Neural-network predictions for possibly hypothetical materials (not first-principles results).

Task: estimate the ML-r²SCAN result for a neutral V_{O} center in Ca12H4Si3O16 (P-4, No. 81) (O-rich).
Answer: ΔE_f 5.87 eV

Q: What does ML-r²SCAN+rVV10 give for a neutral V_{Sn} center in SnAl2Te (I-42d, No. 122) (Sn-rich)?
A: The ΔE_f is 2.64 eV.

Q: What does ML-r²SCAN give for a neutral V_{Pt} center in PtCo2Sc3 (C2/m, No. 12) (Pt-rich)?
A: The ΔE_f is 3.07 eV.

Task: estimate the ML-r²SCAN result for a neutral O vacancy in C12H22O4 (P-1) (O-rich).
Answer: ΔE_f 3.11 eV

Q: What does ML-r²SCAN give for a neutral V_{Ba} center in BaGeSe3 (C2/m, No. 12) (Ba-rich)?
A: The ΔE_f is 6.91 eV.

Q: What does ML-r²SCAN+rVV10 give for a neutral Se vacancy in Na2Cu2Hf3Se8 (C2/m) (Se-rich)?
A: The ΔE_f is 3.28 eV.

Q: What does ML-r²SCAN give for a neutral V_{S} center in AgSbTeS (R3m, No. 160) (S-rich)?
A: The ΔE_f is 1.42 eV.

Task: estimate the ML-r²SCAN result for a neutral Al vacancy in Ag6Ga2Al3 (R-3m) (Al-rich).
Answer: ΔE_f 0.23 eV

Q: What does ML-r²SCAN give for a neutral V_{Se} center in CeTlSe2 (Fd-3m, No. 227) (Se-rich)?
A: The ΔE_f is 4.14 eV.

Q: What does ML-r²SCAN give for a neutral Vac_{V} center in VTiO2 (P4/mmm, No. 123) (V-rich)?
A: The ΔE_f is 0.26 eV.

Task: estimate the ML-r²SCAN+rVV10 result for a neutral V_{Se} center in Pu2ThCs3Se6 (C2/m, No. 12) (Se-rich).
Answer: ΔE_f 4.71 eV

Task: estimate the ML-r²SCAN result for a neutral V_{Ni} center in Al2RhNiTh (P4/nmm, No. 129) (Ni-rich).
Answer: ΔE_f 1.69 eV

Task: estimate the ML-r²SCAN+rVV10 result for a neutral V_{Cr} center in CrInCuTe3 (P21/m, No. 11) (Cr-rich).
Answer: ΔE_f 1.63 eV

Q: What does ML-r²SCAN+rVV10 give for a neutral V_{Se} center in BiBSe (P213, No. 198) (Se-rich)?
A: The ΔE_f is 2.67 eV.

Task: estimate the ML-r²SCAN result for a neutral Vac_{V} center in BeMnV5Si (Pmm2, No. 25) (V-rich).
Answer: ΔE_f 2.19 eV

Task: estimate the ML-r²SCAN result for a neutral V_{Pd} center in InPd5Sc6 (Immm, No. 71) (Pd-rich).
Answer: ΔE_f 2.10 eV